Calculated results with some random noise added

Q: What does approximate HSE06 give for Si on Al's site next to interstitial O in α-Al2O3 (space group R-3c)?
A: The position of the -1/-3 level above the VBM is 7.43 eV.

Q: What does approximate HSE06 give for Ta on the Hf sublattice with the Sr_Hf substitutional defect as its nearest neighbour in polar orthorhombic HfO2 (space group Pca21) (remark: the host may rearrange around Sr_Hf–Ta_Hf(+1))?
A: The energy lowering upon pairing, Sr_Hf(0) + Ta_Hf(+1) → Sr_Hf–Ta_Hf(+1) is 0.16 eV.

Task: estimate the approximate HSE06 result for interstitial O next to interstitial O in 4H-SiC (remark: O_i–O_i(+2) can rearrange into a lower defect).
Answer: equilibrium binding energy at the valence band's top 2.08 eV